Estimated by a model fitted to DFT

## Sn(100) grown on PtCoO2(11-20)
ML-r2SCAN+rVV10 results
work of separation per unit area: 2.1 J m-2

## Pd4S(001) grown on Pb(111)
ML-r2SCAN+rVV10 results
work of separation per unit area: 2.7 J m-2

## Al(001) on V-ended V3Si(001) (A15 structure)
ML-r2SCAN+rVV10 results
remark: this method has passed no lab check, and failed one on pairs that react
interface separation energy: 3.6 J m-2

## Fm-3m Pb(110) on P2/c YTaO4(001)
ML-r2SCAN+rVV10 results
remark: this method failed a lab check: work of separation
work of separation per unit area: 0.4 J m-2

## HfMo2(100) grown on Ir(111)
ML-r2SCAN+rVV10 results
work of separation per unit area: 5.5 J m-2

## Cu3Sn(100) grown on CeO2(110)
ML-r2SCAN+rVV10 results
remark: this method failed a lab check: work of separation
work of separation per unit area: 1 J m-2

## I41/a CaWO4(001) on I41/a CaMoO4(101)
ML-r2SCAN+rVV10 results
work of separation per unit area: 0.8 J m-2

## film of Cr(110) on Ti2N(110)
ML-r2SCAN+rVV10 results
remark: this method has passed no lab check, and failed one on pairs that react
interface separation energy: 3.3 J m-2

## Pt3Ge2(001) grown on ZrS2(0001)
ML-r2SCAN+rVV10 results
remark: this method failed a lab check: work of separation
work of separation per unit area: 0.4 J m-2

## LaLuO3(100) grown on LaRhO3(001)
ML-r2SCAN+rVV10 results
work of separation per unit area: 2.9 J m-2

## hexagonal Co(0001) grown on KBr(100)
ML-r2SCAN+rVV10 results
remark: this method failed a lab check: work of separation
work of separation per unit area: 0.4 J m-2

## ScAl3(110) grown on PdCoO2(01-12)
ML-r2SCAN+rVV10 results
work of separation per unit area: 2.9 J m-2